Q: What does ML-r2SCAN+U give for ZrMnGeO6 [#102] (temperature: 300 K)?
A: The κ_lat without phonon-isotope scattering is 11.5 W/m-K.

Q: What does ML-r2SCAN give for the Mo3Zn/a-HfO2 interface, with 2 interfacial O atoms per nm² (remark: a learned potential made the glass)?
A: The unrelaxed Wad is 2.60 J m⁻².

Task: estimate the ML-r2SCAN, averaged at 300 K, over all directions result for Ba2Ce3Y3Pd3Se9S3 [Cmcm].
Answer: average hole effective mass 3.9 m_e

Task: estimate the ML-r2SCAN result for ZrHf15O32 [#1].
Answer: incompressibility 214 GPa